Machine-learning estimates, not calculations

When Fm-3m PbTe(100) on P42/mnm TiO2(100) is calculated with ML-r²SCAN+rVV10, the work per unit area to separate the interface into two free surfaces is 0.49 J m-2.

We ran ML-r²SCAN+rVV10 on TbMg(110) deposited on MgF2(110) (remark: this method failed a lab check: work of separation) and found that its work per unit area to separate the interface into two free surfaces is 1.03 J m-2.

We ran ML-r²SCAN+rVV10 on Sb(0001) on SrO(110) (rock salt structure) (remark: this method failed a lab check: a work of adhesion's change between two substrates) and found that its reversible work per unit area to separate the interface into two free surfaces is 0.72 J m-2.

When P21212 Pd7Se4(110) on R-3m RbDyO2(10-11) is calculated with ML-r²SCAN+rVV10 (remark: this method failed a lab check: work of separation), the work per unit area to separate the interface into two free surfaces is 0.9 J m-2.

We ran ML-r²SCAN+rVV10 on R-3m PtCoO2(11-20) on Fm-3m ThN(111) and found that its work per unit area to separate the interface into two free surfaces is 4.46 J m-2.

When Mo5Ge3(110) deposited on LaPb3(110) is calculated with ML-r²SCAN+rVV10, the work per unit area to separate the interface into two free surfaces is 2.24 J m-2.

We ran ML-r²SCAN+rVV10 on YGe(010) deposited on Y2BiO2(001) and found that its work per unit area to separate the interface into two free surfaces is 2.07 J m-2.

When Al(111) in contact with W2C(111) (ζ-Fe2N type) is calculated with ML-r²SCAN+rVV10 (remark: this method has passed no lab check, and failed one on pairs that react), the reversible work per unit area to separate the interface into two free surfaces is 3.24 J m-2.

We ran ML-r²SCAN+rVV10 on NbRu(101) deposited on Ba2ZrO4(110) (remark: this method failed a lab check: work of separation) and found that its work per unit area to separate the interface into two free surfaces is 1.79 J m-2.

When fcc Co(111) deposited on Ge(111) is calculated with ML-r²SCAN+rVV10 (remark: this method failed a lab check: work of separation), the work per unit area to separate the interface into two free surfaces is 2.55 J m-2.

When Ti3Ge(110) deposited on NaBr(110) is calculated with ML-r²SCAN+rVV10 (remark: this method failed a lab check: work of separation), the work per unit area to separate the interface into two free surfaces is 0.6 J m-2.

We ran ML-r²SCAN+rVV10 on IrO2(100) deposited on ScNiBi(110) (remark: this method failed a lab check: work of separation) and found that its work per unit area to separate the interface into two free surfaces is 3.56 J m-2.

When TmAu(100) deposited on SrY2O4(001) is calculated with ML-r²SCAN+rVV10 (remark: this method failed a lab check: work of separation), the work per unit area to separate the interface into two free surfaces is 1.81 J m-2.

When Ta2N(11-2-1) deposited on tetragonal ZrO2(001) is calculated with ML-r²SCAN+rVV10 (remark: this method failed a lab check: work of separation), the work per unit area to separate the interface into two free surfaces is 2.12 J m-2.

We ran ML-r²SCAN+rVV10 on Ni(111) in contact with KBr(110) (rock salt type) (remark: this method failed a lab check: a work of adhesion's change between two substrates) and found that its reversible work per unit area to separate the interface into two free surfaces is 0.52 J m-2.

We ran ML-r²SCAN+rVV10 on C2/m NbTe2(20-1) on P21/m TaS3(10-1) and found that its work per unit area to separate the interface into two free surfaces is 0.27 J m-2.

We ran ML-r²SCAN+rVV10 on V(110) on VN(001) (rock salt structure) (remark: this method has passed no lab check, and failed one on pairs that react) and found that its reversible work per unit area to separate the interface into two free surfaces is 3.96 J m-2.

When Th(100) deposited on ZnSnSb2(110) is calculated with ML-r²SCAN+rVV10 (remark: this method failed a lab check: work of separation), the work per unit area to separate the interface into two free surfaces is 1.87 J m-2.

When YCu5(0001) deposited on Rh2P(111) is calculated with ML-r²SCAN+rVV10, the work per unit area to separate the interface into two free surfaces is 3.02 J m-2.

We ran ML-r²SCAN+rVV10 on rhombohedral LaAlO3(10-14) deposited on BeSe(110) and found that its work per unit area to separate the interface into two free surfaces is 1.88 J m-2.

We ran ML-r²SCAN+rVV10 on RbIO3(11-20) deposited on BaBiO3(10-1) and found that its work per unit area to separate the interface into two free surfaces is 0.83 J m-2.

We ran ML-r²SCAN+rVV10 on AlB2-type YSi2(11-20) deposited on Na(110) and found that its work per unit area to separate the interface into two free surfaces is 0.9 J m-2.

We ran ML-r²SCAN+rVV10 on LaSn3(110) deposited on LaZn5(0001) and found that its work per unit area to separate the interface into two free surfaces is 1.99 J m-2.

When CaNb2O6(010) deposited on Ca2Ga2O5(010) is calculated with ML-r²SCAN+rVV10, the work per unit area to separate the interface into two free surfaces is 1.86 J m-2.